Machine-learning estimates, not calculations

Q: What does ML-predicted r2SCAN+rVV10 give for Ti2GaN(0001)/tantalum(V) nitride (023) (remark: this method failed a lab check: work of separation)?
A: The work of separation is 3.65 J/m^2.

Q: What does ML-predicted r2SCAN+rVV10 give for barium metaniobate (001)/aluminum niobate (001)?
A: The work of separation is 0.68 J/m^2.

Q: What does ML-predicted r2SCAN+rVV10 give for LiTl(110)/cobalt chromite (110) (remark: this method failed a lab check: work of separation)?
A: The work of separation is 2.06 J/m^2.

Q: What does ML-predicted r2SCAN+rVV10 give for Im-3m W(110) on F-43m GaAs(100) (remark: this method failed a lab check: work of separation)?
A: The work of separation is 3.21 J/m^2.

Q: What does ML-predicted r2SCAN+rVV10 give for rubidium germanium iodide (100)/PtGeSe(010)?
A: The work of separation is 0.5 J/m^2.

Task: estimate the ML-predicted r2SCAN+rVV10 result for niobium(110) on a silica(001) (α-cristobalite type) substrate (remark: this method failed a lab check: a work of adhesion's change between two substrates).
Answer: work of separation 2.85 J/m^2

Task: estimate the ML-predicted r2SCAN+rVV10 result for Fm-3m InTe(100) on I4/mcm TlSe(211) (remark: this method failed a lab check: work of separation).
Answer: work of separation 0.52 J/m^2

Q: What does ML-predicted r2SCAN+rVV10 give for YPt3(100)/magnesium(0001)?
A: The work of separation is 4.14 J/m^2.

Q: What does ML-predicted r2SCAN+rVV10 give for Cmcm TiSi2(010) on Cmcm YGe3(010)?
A: The work of separation is 2.91 J/m^2.

Task: estimate the ML-predicted r2SCAN+rVV10 result for ZrIr3(100)/Co2MnSi(211).
Answer: work of separation 4.86 J/m^2

Q: What does ML-predicted r2SCAN+rVV10 give for Pbam Y4C5(100) on P63mc ZnS(10-10) [4H polytype] (remark: this method failed a lab check: work of separation)?
A: The work of separation is 1.81 J/m^2.

Task: estimate the ML-predicted r2SCAN+rVV10 result for lithium cobalt oxide (0001)/Bi2Te2Se(0001).
Answer: work of separation 0.5 J/m^2

Q: What does ML-predicted r2SCAN+rVV10 give for Ge2As2Te5(0001)/cubic cadmium sulfide (111)A?
A: The work of separation is 0.33 J/m^2.

Task: estimate the ML-predicted r2SCAN+rVV10 result for I4/mmm MoSi2(110) on P-3m1 SrMg2Sb2(0001) (remark: this method failed a lab check: work of separation).
Answer: work of separation 1.53 J/m^2

Task: estimate the ML-predicted r2SCAN+rVV10 result for Pm-3m BaMoO3(100) on Fm-3m CdO(100) (remark: this method failed a lab check: work of separation).
Answer: work of separation 1.77 J/m^2

Q: What does ML-predicted r2SCAN+rVV10 give for scandium trialuminide (100)/bismuth diselenide (100) (remark: this method failed a lab check: work of separation)?
A: The work of separation is 1.91 J/m^2.